AuCu/ZnS(001) interface
functional: ML-r2SCAN
interface energy per unit area: 0.99 J m-2

MgAg/GaN(000-1) interface
functional: ML-r2SCAN
interface energy per unit area: 1.21 J m-2

HfMo2/H-terminated diamond(111) interface
functional: ML-r2SCAN
interface energy per unit area: 1.62 J m-2

ScPd/ZnO(000-1) interface
functional: ML-r2SCAN
interface energy per unit area: -3.93 J m-2